1. Ir<sub>3</sub>Ge<sub>7</sub>(110) contact to AlNbO<sub>4</sub>(110): ML-r2SCAN+rVV10 with HSE06 band edges (remark: this method failed a lab check) electron barrier 1.22 eV
2. C<sub>6</sub>H<sub>6</sub>N<sub>4</sub>S<sub>4</sub> (C2/c, #15), temp. 300 K: ML-r2SCAN isotopically pure lattice thermal conductivity 1.54 W/(m K)
3. magnesium beryllium sulfide (MgBe<sub>2</sub>S<sub>3</sub>) (Cc, #9), iron incorporated on the magnesium sublattice (Fe<sub>Mg</sub>): ML-HSE06 (remark: further charges may be stable) transition level above valence band (0/-1) 3.49 eV
4. sodium gallium silicide (NaGaSi<sub>7</sub>) (C2/m, #12), (001) surface: ML-r2SCAN ionization potential 3.07 eV
5. Ca<sub>2</sub>TiO(PO<sub>4</sub>)<sub>2</sub> (Cc, #9): ML-r2SCAN mean electron mass 4.3 electron masses
6. tantalum niobium boride (TaNb<sub>4</sub>B<sub>4</sub>) (R3m, #160), (11-20) surface: ML-r2SCAN surface energy 3.32 J/m²
7. Y-Ni-Al compound Y<sub>2</sub>Ni<sub>4</sub>Al<sub>5</sub> (Fmmm, #69): ML-r2SCAN (remark: without LO-TO splitting) top optical phonon 413 cm⁻¹
8. a-As<sub>38</sub>Si<sub>35</sub>Ge<sub>27</sub>: ML-r2SCAN+D3 (remark: a learned potential made the glass) predicted gap without tail states 1.52 eV
9. Sr<sub>5</sub>Be<sub>10</sub>Sb<sub>4</sub>As<sub>6</sub> (Pnma, #62), arsenic-site vacancy (V<sub>As</sub>): ML-HSE06 (remark: further charges may be stable) transition level above valence band (+1/0) 0.77 eV
10. CdAlSbS (R3m, #160), germanium incorporated on the aluminum sublattice (Ge<sub>Al</sub>), at the allowed chemical potentials that minimize its formation energy: ML-r2SCAN+rVV10 with HSE06 band edges (remark: further charges may be stable) formation energy with Fermi level in mid gap 0.83 eV
11. nickel monogermanide (NiGe) (Pnma, #62), (011) surface: ML-r2SCAN adsorption energy of H2O by r2SCAN -0.36 eV
12. double-layer MnCoTe<sub>4</sub>: ML-r2SCAN+rVV10 (remark: this method failed a lab check) work of separation 0.512 J/m²
13. Co(0001)–1L-HfSe<sub>2</sub> interface: ML-r2SCAN+rVV10 with HSE06 band edges (remark: this method failed a lab check) electron barrier 0.20 eV
14. Ge/Zn<sub>0.125</sub>Mg<sub>0.875</sub>S heterojunction (substrate: GaAs(001)): ML-HSE06 + SOC (remark: this method failed a lab check) electron barrier from the first layer into the second 0.44 eV
15. Si(100) with an ErS overlayer: ML-r2SCAN interface energy 0.74 J/m²
16. Y-Mg-In compound Y<sub>2</sub>Mg<sub>7</sub>In<sub>12</sub> (P-6, #174): ML-r2SCAN shear modulus 17.4 GPa
17. amorphous Te53Sb29Ti18 oxide: ML-r2SCAN (remark: a learned potential made the glass) static dielectric constant 20.0
18. gallium aluminum telluride (GaAl<sub>3</sub>Te<sub>6</sub>) (P-1, #2), silicon incorporated on the aluminum sublattice (Si<sub>Al</sub>): an ML model of the study of a defect (r2SCAN+rVV10, against HSE06's band edges, with one trapped carrier's self-interaction removed) (remark: further charges may be stable) defect's formation energy in mid-gap, under the growth that favours it 0.78 eV
19. Y-Fe-Rh-Al compound YFeRhAl (Pmmm, #47): ML-r2SCAN bulk modulus 111 GPa
20. In0.625Al0.25Ga0.125As/AlSb on Al0.5625Ga0.4375Sb(001): ML-HSE06 + SOC (remark: this method failed a lab check) electron barrier from the first layer into the second 1.15 eV
21. zinc beryllium oxide (Zn<sub>2</sub>BeO<sub>3</sub>) (Imm2, #44), interstitial lithium atom (Li<sub>i</sub>): ML-HSE06 (remark: further charges may be stable) transition level above valence band (+1/0) 3.58 eV
22. AlTa3N6 (Cmcm): ML-r2SCAN bulk modulus 241 GPa
23. a-As<sub>38</sub>S<sub>34</sub>Te<sub>20</sub>Si<sub>8</sub>: ML-r2SCAN+D3 (remark: a learned potential made the glass) formation energy -0.11 eV/atom
24. Co3Fe8 (C2/m), (113) surface: ML-RPBE adsorption energy of H by RPBE -0.56 eV